crystal	theory	remark	ΔE_f [eV per atom]
non-crystalline Cu-Cr-B-Nb (22 at.% Cr, 19 at.% B and 11 at.% Nb, balance Cu)	ML-r2SCAN	a learned potential made the glass	0.13
GeZrTaON glass (18 at.% Ge, 8.7 at.% Zr, 8 at.% Ta, 49.7 at.% O and 15.7 at.% N)	ML-r²SCAN+rVV10	a learned potential made the glass	-2.12